Surrogate-model predictions for materials that may not exist (not calculations).

## Ba(110) on top of YF$_{3}$(001)
ML-r2SCAN+rVV10 results
remark: this method failed a lab check
work of adhesion (capped at twice the metal surface energy): 0.66 J m-2

## CuZn(110) on top of GaN(10$\bar{1}$0)
ML-r2SCAN+rVV10 results
remark: this method failed a lab check
work of adhesion (capped at twice the metal surface energy): 1.77 J m-2

## TiN(001) on top of MgWO$_{4}$($\bar{1}$11)
ML-r2SCAN+rVV10 results
remark: this method failed a lab check
work of adhesion (capped at twice the metal surface energy): 1.01 J m-2

## Tl(0001) on top of ScB$_{2}$(10$\bar{1}$1)
ML-r2SCAN+rVV10 results
remark: this method failed a lab check
work of adhesion (capped at twice the metal surface energy): 0.94 J m-2

## Ni(001) on top of TiN(001)
ML-r2SCAN+rVV10 results
remark: this method failed a lab check
work of adhesion (capped at twice the metal surface energy): 2.93 J m-2

## Mo(110) on top of WO$_{2}$(111)
ML-r2SCAN+rVV10 results
remark: this method failed a lab check
work of adhesion (capped at twice the metal surface energy): 2.79 J m-2

## Na(110) on top of ZrN(110)
ML-r2SCAN+rVV10 results
remark: this method failed a lab check
work of adhesion (capped at twice the metal surface energy): 0.53 J m-2

## Cr(110) on top of MoN-terminated MoN(11$\bar{2}$0)
ML-r2SCAN+rVV10 results
remark: this method failed a lab check
work of adhesion (capped at twice the metal surface energy): 3.96 J m-2

## Au(111) on top of AlF$_{3}$(10$\bar{1}$0)
ML-r2SCAN+rVV10 results
remark: this method failed a lab check
work of adhesion (capped at twice the metal surface energy): 0.238 J m-2

## RuAl(110) on N-ended MoN(11−20) (δ-MoN structure)
ML-r2SCAN+rVV10 results
remark: this method failed a lab check
work of adhesion (capped at twice the metal surface energy): 2.59 J m-2

## Pd(111) on top of NiGe(111)
ML-r2SCAN+rVV10 results
remark: this method failed a lab check
work of adhesion (capped at twice the metal surface energy): 3.31 J m-2

## TiAl(101) on top of HfSi(210)
ML-r2SCAN+rVV10 results
remark: this method failed a lab check
work of adhesion (capped at twice the metal surface energy): 3.16 J m-2

## CuPd(110) on top of LiF(001)
ML-r2SCAN+rVV10 results
remark: this method failed a lab check
work of adhesion (capped at twice the metal surface energy): 0.455 J m-2

## Cu3Au(111) on CaMoO4(112) (scheelite structure)
ML-r2SCAN+rVV10 results
remark: this method failed a lab check
work of adhesion (capped at twice the metal surface energy): 0.64 J m-2

## CuPd(110) on top of Li$_{2}$SiO$_{3}$(100)
ML-r2SCAN+rVV10 results
remark: this method failed a lab check
work of adhesion (capped at twice the metal surface energy): 0.64 J m-2

## Cu(111) on KBr(110) (rock salt structure)
ML-r2SCAN+rVV10 results
remark: this method failed a lab check
work of adhesion (capped at twice the metal surface energy): 0.471 J m-2

## Pb(001) on top of Al$_{2}$SiO$_{5}$(001)
ML-r2SCAN+rVV10 results
remark: this method failed a lab check
work of adhesion (capped at twice the metal surface energy): 0.479 J m-2

## RuAl(110) on TaN-ended Ta2N(10−11) (ε-Fe2N structure)
ML-r2SCAN+rVV10 results
remark: this method failed a lab check
work of adhesion (capped at twice the metal surface energy): 3.33 J m-2

## Os(0001) on AlN(11−20) (wurtzite structure)
ML-r2SCAN+rVV10 results
remark: this method failed a lab check
work of adhesion (capped at twice the metal surface energy): 2.42 J m-2

## La(111) on top of N-terminated Ta$_{2}$N($\bar{1}$2$\bar{1}$1)
ML-r2SCAN+rVV10 results
remark: this method failed a lab check
work of adhesion (capped at twice the metal surface energy): 1.66 J m-2

## Au(111) on top of S-terminated Ti$_{2}$SC(0001)
ML-r2SCAN+rVV10 results
remark: this method failed a lab check
work of adhesion (capped at twice the metal surface energy): 1.26 J m-2

## Pd(111) on RuO2(100) (rutile structure)
ML-r2SCAN+rVV10 results
remark: this method failed a lab check
work of adhesion (capped at twice the metal surface energy): 1.85 J m-2

## TiN(001) on top of Hf-terminated SrHfO$_{3}$(010)
ML-r2SCAN+rVV10 results
remark: this method failed a lab check
work of adhesion (capped at twice the metal surface energy): 1.68 J m-2

## Ni(111) on top of SrF$_{2}$(110)
ML-r2SCAN+rVV10 results
remark: this method failed a lab check
work of adhesion (capped at twice the metal surface energy): 0.55 J m-2